Estimates from a network trained on simulations for possibly hypothetical materials (not first-principles results).

ML-r2SCAN predicts that Mg12Al2ZnGa9 (11-20) [P3m1, No. 156] has a vacuum work function of 3.86 eV. ML-r2SCAN+rVV10 predicts that the (113) surface of Ta5Mo [Cmmm] has a vacuum work function of 4.85 eV. ML-r2SCAN predicts that the (11-1) surface of Zr5Co2Ni13Pt3 [P2/c] has a vacuum work function of 4.26 eV. ML-r2SCAN predicts that ScMn5Al7 (010) [Imm2, No. 44] has a vacuum work function of 4.25 eV. ML-r2SCAN predicts that AcAl4Ir2Pd12 (112) [P4/mmm, No. 123] has a vacuum work function of 4.35 eV. ML-LDA gives LaAuTe (100) [P4/nmm, No. 129] a vacuum work function of 3.98 eV. ML-r2SCAN predicts that NaOs3O2N2 (10-1) [P2_1/m, No. 11] has a vacuum work function of 4.02 eV. ML-r2SCAN gives Nb11O13 (103) [P4/mmm, No. 123] a vacuum work function of 3.50 eV. ML-r2SCAN gives LaIrGe (100) [P4/nmm, No. 129] a vacuum work function of 3.31 eV. ML-r2SCAN+rVV10 gives Au3BiTe2 (001) [Immm, No. 71] a vacuum work function of 4.65 eV. ML-r2SCAN gives BaGa2Fe2Po4Pd2 (103) [P4/mmm, No. 123] a vacuum work function of 4.02 eV. ML-r2SCAN predicts that SrTaN2 (201) [P4/nmm, No. 129] has a vacuum work function of 2.54 eV.